Surrogate-model predictions

A Br atom occupying an O lattice site adjacent to a Sn atom occupying a Hf lattice site in polar orthorhombic hafnium oxide (No. 29) was studied in ML-estimated HSE06 hybrid DFT (remark: shallow levels aren't counted), where its (+4/+3) level relative to the valence band maximum equals 0.13 eV.
Interstitial W diffusion in alumina (No. 167) (corundum, neutral) was studied in estimated r2SCAN meta-GGA, where its migration barrier equals 2.63 eV.
Within surrogate HSE06 hybrid DFT, interstitial Ga diffusion in silica (No. 154) (α-quartz, -1 charge state) is found to have a migration barrier of 0.65 eV.
Within surrogate HSE06 hybrid DFT, a Ga atom occupying a Si lattice site adjacent to a Ge atom occupying a C lattice site in 4H-silicon carbide (remark: shallow levels aren't counted) is found to have a (0/−1) level relative to the valence band maximum of 1.28 eV.
Within surrogate HSE06 hybrid DFT, a La atom occupying a Ge lattice site adjacent to a Si atom occupying a Ge lattice site in tetragonal germanium dioxide is found to have a binding energy Eb (> 0 is attractive) for La_{Ge}^× + Si_{Ge}^× ⇌ (La_{Ge}–Si_{Ge})^× of 0.42 eV.
A Br atom occupying a N lattice site adjacent to a Ge atom occupying a Si lattice site in beta-silicon nitride was studied in estimated HSE06 hybrid DFT, where its binding energy Eb (> 0 is attractive) for Fermi level at the valence band maximum equals 0.07 eV.
A Hf atom occupying a Ga lattice site adjacent to the Cl interstitial in β-gallium oxide was studied in ML-predicted HSE06 hybrid DFT, where its binding energy Eb (> 0 is attractive) for Hf_{Ga}^• + Cl_{i}′ ⇌ (Hf_{Ga}–Cl_{i})^× equals 0.93 eV.
A Ta atom occupying a Ga lattice site adjacent to the N interstitial in IGZO (No. 10) (chemically ordered alloy) was studied in estimated HSE06 hybrid DFT (remark: shallow levels aren't counted), where its (+3/+2) level relative to the valence band maximum equals 0.85 eV.
Interstitial Hf diffusion in lithium tantalate (No. 161) (rhombohedral, +2 charge state) was studied in estimated r2SCAN meta-GGA, where its migration barrier equals 2.26 eV.
Within surrogate HSE06 hybrid DFT, a Mn atom occupying a Zr lattice site adjacent to a Sc atom occupying a Zr lattice site in monoclinic zirconia (No. 14) is found to have a binding energy Eb (> 0 is attractive) for Mn_{Zr}^× + Sc_{Zr}′ ⇌ (Mn_{Zr}–Sc_{Zr})′ of 0.08 eV.
A substitutional P dopant adjacent to the Cu interstitial in diamond cubic silicon was studied in ML-predicted HSE06 hybrid DFT, where its binding energy Eb (> 0 is attractive) for P_{Si}^• + Cu_{i}^× ⇌ (P_{Si}–Cu_{i})^• equals 0.05 eV.
Within surrogate r2SCAN meta-GGA, migration of the Re_{Ga}–V_{Ga} pair in gallium nitride (No. 186) (wurtzite, -2 charge state) is found to have a migration barrier of 2.81 eV.
Within estimated HSE06 hybrid DFT, an I atom occupying an O lattice site adjacent to a Zn interstitial in wurtzite zinc oxide is found to have a binding energy Eb (> 0 is attractive) for I_{O}^• + Zn_{i}^•• + 2 e⁻ ⇌ (I_{O}–Zn_{i})^• of -0.53 eV.
Within surrogate HSE06 hybrid DFT, interstitial K next to interstitial N in MgO (Fm-3m) (remark: shallow levels aren't counted) is found to have a (+4/+3) level relative to the valence band maximum of 0.01 eV.
Interstitial Hf diffusion in YAG (No. 230) (garnet, +2 charge state) was studied in ML-estimated HSE06 hybrid DFT, where its migration barrier equals 1.4 eV.
Migration of the Fe_{Zn}–V_{Zn} pair in zinc selenide (No. 216) (zinc-blende, neutral) was studied in ML-predicted HSE06 hybrid DFT, where its migration barrier equals 1.52 eV.
An Ag atom occupying a La lattice site adjacent to a S atom occupying an O lattice site in hexagonal lanthanum oxide (No. 164) was studied in ML-HSE06 hybrid DFT, where its binding energy Eb (> 0 is attractive) for Ag_{La}′′ + S_{O}^•• ⇌ (Ag_{La}–S_{O})^× equals 1.73 eV.
Within surrogate HSE06 hybrid DFT, Lu on W's site next to Si on W's site in 2H-WSe2 (P63/mmc) is found to have a binding energy Eb (> 0 is attractive) for Lu_{W}′′ + Si_{W}′ ⇌ (Lu_{W}–Si_{W})′′′ of -0.3 eV.
As on N's site next to interstitial K in wurtzite AlN (P63mc) was studied in ML-HSE06 hybrid DFT (remark: shallow levels aren't counted), where its (+3/+2) level relative to the valence band maximum equals 0.2 eV.
Migration of the Lu_{Ge}–V_{Ge} pair in germanium (No. 227) (diamond-cubic, +3 charge state) was studied in ML-r2SCAN meta-GGA, where its migration barrier equals 2.01 eV.
A Fe atom occupying a Hf lattice site adjacent to an Y atom occupying a Hf lattice site in ordered Hf0.5Zr0.5O2 (No. 7) (chemically ordered alloy) was studied in ML-estimated HSE06 hybrid DFT, where its binding energy Eb (> 0 is attractive) for neutral defects equals 0.51 eV.
Au on C's site next to B on C's site in C (Fd-3m) was studied in ML-estimated HSE06 hybrid DFT (remark: shallow levels aren't counted), where its (−2/−3) level relative to the valence band maximum equals 5.2 eV.
Within surrogate r2SCAN meta-GGA, interstitial H diffusion in indium oxide (No. 206) (bixbyite, +1 charge state) is found to have a migration barrier of 0.93 eV.